Rough figures, taken from calculations and perturbed at random.

Estimated lowest calculated energy vs. the NN pair (charge +4, separation 5.37 Å) for an oxygen divacancy (v_O–v_O) in rhombohedral LaAlO3 (approximate r2SCAN): about 0.27 eV.
If you need the impurity segregation energy from the bulk for a-Ti0.50Si0.50/Si (contact sample 3, dopant: Ga_Si, plane 4, site 1, NN: 4 Si), approximate r2SCAN (VASP, relaxed, force limit: 0.01) gives about -0.83 eV.
Based on approximate r2SCAN, the E_form(vacancy) for Mo migration by the vacancy mechanism in Nb (Im-3m, bcc, on Nb's site, paired with a vacancy of Nb) is estimated at about 3.16 eV.
For reference, the approximate r2SCAN valence band offset ΔEv (positive if lower in InP) for the junction between the In0.5Al0.5As layer and the underlying (001)-oriented InP is about 0.01 eV.
For the change in electron barrier height (ΔΦB,n) for a-Ti0.50Si0.50/Si (contact sample 6, dopant: B_Si, plane 4, site 3, NN: 4 Si), the approximate HSE06 with spin–orbit coupling value is about 0.96 eV.
For the (+1/0) charge transition level above the VBM for Al on C's site next to N on C's site in C (Fd-3m), the approximate HSE06 value is -0.43 eV.
